Output of a DFT surrogate for possibly hypothetical materials (not first-principles results)

When TaB2(0001) (P6/mmm) on Cu(111) (Fm-3m), fit 4 is calculated with ML-r2SCAN+rVV10, the shortest film–substrate distance is 2.5 angstrom. We ran ML-r2SCAN on hexagonal La3RhZn (P63/mmc) and found that its ρλ figure of merit along the worst transport axis is 27 ×10⁻¹⁶ Ω m². When orthorhombic NdCuB5O10 (Ibam) is calculated with ML-r2SCAN (remark: 4f levels left out), the rate of change of the band gap with pressure is -3 meV/GPa. We ran ML-r2SCAN+rVV10 on tetragonal CuSn2IrAs4 (I-42m) and found that its formation enthalpy with spin-orbit coupling is -0.1 eV atom⁻¹. We ran ML-r2SCAN+rVV10 on Y28Ta2Ge7Bi14S12 (P2/m) and found that its 12 component of the elastic stiffness tensor in Voigt notation is 40 GPa. When rhombohedral Zr3TiPb4O12 (R3m) is calculated with ML-HSE06, of the electrons alone, at long wavelengths, the Δn is 0.06. We ran ML-r2SCAN shifted to the HSE06 gap on VF (I41/amd) and found that its photon energy at which the direct absorption coefficient reaches 10 μm⁻¹ is 2.6 eV. We ran ML-r2SCAN+rVV10 with HSE06 band edges on Cd_{Ge} in orthorhombic Ge3CdS4 (Pmn21) (at the chemical potential limit most favorable to the defect) (remark: further charges may be stable) and found that its defect formation energy at the valence band maximum (q = 0) is 0.2 eV. When tetragonal Li4LaPd2 (P42/mnm) is calculated with ML-r2SCAN, the intensity reflection coefficient at 633 nm is 61 %. We ran ML-r2SCAN on trigonal Dy2TeO6 (P321) and found that its Pugh's ductility index (B/G) is 2.3. We ran ML-r2SCAN+rVV10 with HSE06 band edges on interstitial H in Te (R-3) (in the growth that favours it most) (remark: further charges may be stable) and found that its defect formation energy at the valence band maximum (q = +1) is 1.1 eV. We ran ML-r2SCAN on trigonal HfNbCAs (P-3m1) and found that its volume-normalized absorption cross section of a small nanosphere in water (700–1350 nm) is 4.7 μm²/μm³.